Properties predicted by machine learning for possibly hypothetical materials:

We ran ML-DFT (r2SCAN) on a (10-11) slab of Mg1 O6 Ru1 Y2 (space group #148) (from the bulk band edges) and found that its E_vac − E_CBM is 3.32 eV.